Surrogate-model predictions

With surrogate r²SCAN+rVV10, we obtain for Fm-3m Cu(100) on P63/mmc Tc(0001) a work of separation of 3.92 J/m².

Calculations on P6_3/mcm Hf5Si3(0001) on a P6_3/mmc V2AlC(0001) substrate with surrogate r²SCAN+rVV10 yield a work of separation of 4.77 J/m².

Calculations on C2/c Ta6S(001) on a Cmcm CaPtO3(110) substrate with surrogate r²SCAN+rVV10 (remark: this method failed a lab check: work of separation) yield a work of separation of 5.78 J/m².

Calculations on P4/mmm CoPt(001) on a P-3m1 Er2O2Se(0001) substrate with surrogate r²SCAN+rVV10 (remark: this method failed a lab check: work of separation) yield a work of separation of 1.98 J/m².

Calculations on P4/mmm NbRu(101) on a C2/m Ga2O3(100) substrate with surrogate r²SCAN+rVV10 (remark: this method failed a lab check: work of separation) yield a work of separation of 1.87 J/m².

With surrogate r²SCAN+rVV10, we obtain for Cmcm NbB(010) on a Pnma NiSi(011) substrate a work of separation of 4.29 J/m².

Calculations on P-3m1 Ta2C(01-11) on Pm-3m Ni3Ge(100) with surrogate r²SCAN+rVV10 yield a work of separation of 5.02 J/m².

With surrogate r²SCAN+rVV10, we obtain for Os(0001) on TaC(110) (rock salt structure) (remark: this method has passed no lab check, and failed one on pairs that react) a work of separation of 5.16 J/m².

Calculations on I4/mmm In(001) on Fm-3m MnS(100) with surrogate r²SCAN+rVV10 (remark: this method failed a lab check: work of separation) yield a work of separation of 0.57 J/m².

Calculations on P6_3/mmc BN(0001) on an I-4 BAsO4(100) substrate with surrogate r²SCAN+rVV10 yield a work of separation of 0.23 J/m².

Calculations on Pm-3n Mo3Si(110) on P-6m2 LiPd(10-11) with surrogate r²SCAN+rVV10 yield a work of separation of 2.96 J/m².

Calculations on Pm-3m TbZn(110) on an I4/mcm Ta2Ni(101) substrate with surrogate r²SCAN+rVV10 yield a work of separation of 3.42 J/m².